# Values estimated by a neural network for known or invented materials (not first-principles results)

1. Zr-Al compound ZrAl₄ [Pnma], (1 0 1) face: ML-r2SCAN meta-GGA work function 4.24 eV
2. a-Si₀.₇₃B₀.₁₅Al₀.₁₂O₀.₇₄₆N₀.₇₄₆: ML-r2SCAN meta-GGA (remark: a learned potential made the glass) static dielectric constant 6.25
3. P-4m2 AlInAs₂(112) [zincblende (110)] covered by I4/mcm strontium disulfide (100): ML-r2SCAN+rVV10 (remark: this method failed a lab check) work of separation 0.93 J/m²
4. Li-Pd-Bi compound Li₃Pd₄Bi [I4/mmm]: ML-r2SCAN meta-GGA bulk modulus 90 GPa
5. CaZnSn₅P₆O₂₆ [R3], T = 300 K: ML-r2SCAN meta-GGA isotopically pure lattice thermal conductivity 1.38 W/(m K)
6. Sn₃C₂N₆ [R-3c], (11-23) face: ML-r2SCAN meta-GGA ionization energy 5.26 eV
7. MgI₂·8H₂O [Cmce]: ML-HSE06 hybrid DFT estimated band gap 5.11 eV
8. I-42d copper gallium sulfide (110) covered by Cmcm tantalum(V) nitride (110), fit 2: ML-r2SCAN+rVV10 with HSE06 band edges valence offset (film less substrate) -1.00 eV
9. Cs3K3ScAlF14 [Pbam]: ML-r2SCAN+U hole mass 21.1 m_e
10. I4/mcm copper dialuminide (101)/Pnma praseodymium scandate (100) Schottky contact: ML-r2SCAN+rVV10 with HSE06 band edges (remark: this method failed a lab check; 4f levels left out) electron barrier 1.82 eV
11. yttrium silver telluride YAgTe₂ [P-42₁m], (1 1 0) face: ML-r2SCAN meta-GGA ionization energy 5.31 eV
12. zirconium oxide Zr₂O₅ [Pc]: ML-r2SCAN+U shear modulus 66 GPa